# Learned estimates of DFT results

compound; symmetry; case; theory; remark; result
SiO2/HfO2 (amorphous, oxide dipole layer with Sn/Nd = 75/25); -; -; ML-DFT (r2SCAN); "a learned potential made the glass; this method failed a lab check; the HfO2 is largely crystalline"; change in threshold voltage -0.17 V
B1 Ru1 Zr1; Pmma; (0 0 1) surface; ML-DFT (r2SCAN); -; E_surf 2.8 J m⁻²
Al(100) deposited on Cu2ZnGeSe4(001); -; -; ML-r²SCAN+rVV10; this method failed a lab check; work per unit area to separate the interface into two free surfaces 1.0 J m⁻²
monolayer WSSe (Se side down) on Cu(110); -; -; ML-r²SCAN+rVV10 with HSE06 band edges; this method failed a lab check; n-type SBH 0.8 eV
junction between BaSnO3 and PbTiO3 on K0.5Na0.5Nb0.5Sb0.5O3(001); -; -; an ML model of a dielectric-dependent hybrid + SOC; this method failed a lab check; valence band step from PbTiO3 to BaSnO3 -1.8 eV
Al1 H1 Li1 O1; P2/m; (1 0 0) surface, from the bulk band edges; ML-hybrid DFT (HSE06); -; E_vac − E_VBM 3.9 eV
C1 Si1 Ta2; P6_3/mmc; (0001) surface; an ML model of the study of adsorption in HSE06+D4 (starting from r²SCAN's structures); -; HSE06+D4 adsorption energy of hydrogen -1.4 eV
TeI2O6; C2/c; F on O's site; ML-DD-RSH-CAM; further charges may be stable; (1+/0) charge transition level above the VBM 2.3 eV
Co2 La1 Zn3; Pmma; (2 1 1) surface; ML-RPBE; -; O adsorption energy (RPBE) -1.4 eV
Ba4SnAs4; P42/nmc; -; ML-hybrid DFT (HSE06); -; estimated VBM–CBM gap 0.9 eV
junction between AlSb and ZnCdTe (81.25% Zn) on InP(001); -; -; ML-HSE06 + SOC; this method failed a lab check; conduction band step from AlSb to Zn0.8125Cd0.1875Te 0.3 eV
monolayer PdS2 in contact with NbN(100); -; -; ML-r²SCAN+rVV10 with HSE06 band edges; this method failed a lab check; n-type SBH 0.8 eV
Al1 Cs1 Mn2; Fm-3m; (2 1 0) surface; ML-DFT (r2SCAN); -; WF 2.4 eV
As1 Ba1 F1 Mn1; P4/nmm; single As ↔ Mn site swap, charge: 0; ML-DFT (r2SCAN); -; E_f (close antisite pair) 6.1 eV
Ga3 N1 O12 Sb3 Sc9; R-3m; at 300 K; ML-DFT (r2SCAN); -; phonon thermal conductivity of the isotopically pure crystal 5 W/m-K
Al8 Hf1 O14; C2/m; (1 0 0) surface; an ML model of the study of adsorption in HSE06 (starting from r²SCAN's structures); -; H2O adsorption energy (HSE06) -0.7 eV